ML estimates for real and hypothetical materials (not simulated directly).

Within ML-RPBE, the (10-1) surface of Nd2As3Se (P21/m) is found to have a surface formation energy of 0.44 J/m2.

Within ML-HSE06 hybrid DFT, a phosphorus-site vacancy in lithium beryllium phosphide (LiBe4P3) (I-4m2) (remark: further charges may be stable) is found to have a transition level ε(0/−) measured from the VBM of 1.57 eV.